These calculated values have been blurred a little, so none is exact.

Within approximate r²SCAN, the unrelaxed work of separation for a largely disordered Sr3Mo gate on a-Al2O3, with 4.5 O/nm² at the interface (remark: a learned potential made the glass) comes to 2.62 J/m².
The approximate r2SCAN+rVV10 with HSE06 band edges functional places the valence offset (film less substrate) for R-3m RbNdS2(0001) on P-62m CaP(10-10) (remark: 4f levels left out) at about -0.35 eV.
Result for Be in place of Ge or Si at the interface of Ge on Si(110) (0.8×10¹⁴ per cm²), approximate r²SCAN level, segregation energy (from the interior of Si): about -1.17 eV.
Result for the Ga0.3125In0.6875As/InAs interface, (001) orientation, at the in-plane lattice constant of GaP0.0625Sb0.9375, approximate HSE06 + SOC level, hole barrier from the first layer into the second: about -0.02 eV.
Approximate PBE0 | an Al-on-Si substitution in zircon (ZrSiO4) | transition level above valence band (+1/0) | 0.18 eV
When vacancy-assisted diffusion of substitutional Au on Ir sites in iridium (Ir) is treated with approximate r²SCAN, the activation energy of diffusion is 4.13 eV.
When Al on Si's site next to Si on C's site in 4H-SiC (P63mc) is treated with approximate HSE, the binding energy (positive if they attract) (between neutral defects) is about 0.59 eV.
For the transition level above valence band (+3/+2) of the Ca-N pair (Ca_La–N_O) in rhombohedral lanthanum aluminium oxide, approximate HSE yields 1.5 eV.
